Estimates, from a fitted model

For each compound: ML-estimated volume per atom [Å³ per atom]; ML-estimated polycrystalline Young's modulus [gigapascals]; ML-estimated melting temperature T_m [K]; ML-estimated bulk modulus B [gigapascals]
Nd4Al2Si3O15: 11.92, 193, 1895, 151
NaZr: 30.0, 27.1, 905, 24.8
cerium manganese bismuth carbide Ce21Mn8Bi7C12: 22.5, 89, 1461, 67
Ga2P: 20.3, 100, 886, 61
Cu9Mg3P7Pr2: 15.69, 131, 1422, 96
Y3Co4Cu4 intermetallic: 15.97, 104, 1168, 101
neodymium gallium sulfide Nd4Ga5S13: 21.6, 82, 1382, 71
Rb3Y(AsS4)2: 28.8, 24.6, 958, 18.6
Rb7Te8V2BrO32: 16.31, 72, 1098, 55
cesium gallium hydride CsGaH4: 19.42, 13.0, 469, 9.2
SbCu2O2F6: 12.81, 60, 781, 36.3
potassium tantalum sulfide KTaS3: 23.9, 45.7, 1248, 34.2
Mg2BAsN4: 10.69, 214, 1693, 153
Cs2Hg7 intermetallic: 31.7, 17.9, 454, 17.9
gold phosphide AuP: 20.2, 64, 967, 62
Na5LuC4O12: 12.10, 59, 1071, 47.2